Surrogate-model predictions

crystal	theory	remark	work of separation [J/m²]
hexagonal Zr5Al3C(0001)/hexagonal WN(10-10)	estimated r²SCAN+rVV10	-	2.78
R-3m LiPb(01-12) on Cmc21 Si2N2O(100)	estimated r²SCAN+rVV10	this method failed a lab check: work of separation	2.23
CsCl-type YAg(111)/trigonal SnSe2(0001)	estimated r²SCAN+rVV10	this method failed a lab check: work of separation	3.93
A15 W(111)/orthorhombic KAuO2(001)	estimated r²SCAN+rVV10	this method failed a lab check: work of separation	0.41